F1 Mg1 O3 Ti1 [Cc]
functional: ML-r2SCAN+U
heat of formation: -3.1 eV per atom

Ge1 Rh4 S7 [P-3m1]
functional: ML-HSE06+D3
heat of formation: -0.5 eV per atom